# Output of a DFT surrogate for materials that may not exist

hexagonal ZrRh6Ge4(21-31) surface in P-6m2 was studied in ML-r2SCAN meta-GGA, where its electron work function equals 4.54 eV.

Within ML-r2SCAN+rVV10 with HSE06 band edges, an AlN(10-10) [P63mc]/TiNiSn(110) [F-43m] heterostructure is found to have a valence-band offset (AlN minus TiNiSn) of -2.51 eV.

Within ML-r2SCAN+rVV10, GaN(10-10) [P63mc] grown on InAs(111)A [F-43m] (remark: this method failed a lab check) is found to have a W_sep of 1.31 J m-2.

Within ML-r2SCAN meta-GGA, a neutral cobalt monovacancy in tetragonal Co2ZnSnS4 in I-42m (Co-rich) is found to have a formation energy of 1.00 eV.